Estimated by a model fitted to DFT

## Pnma PtSi(100) on Fm-3m Co2MnAl(100)
ML-predicted r2SCAN+rVV10 results
work of separation W_sep: 3.78 J m⁻²

## Pm-3m LaB6(111) on R-3m Al4C3(0001)
ML-predicted r2SCAN+rVV10 results
remark: this method failed a lab check: work of separation
work of separation W_sep: 0.93 J m⁻²

## monoclinic Pt5Se4(001) on tetragonal WB(001)
ML-predicted r2SCAN+rVV10 results
work of separation W_sep: 1.95 J m⁻²

## cubic VH2(110) on tetragonal CuInS2(101)
ML-predicted r2SCAN+rVV10 results
remark: this method failed a lab check: work of separation
work of separation W_sep: 1.3 J m⁻²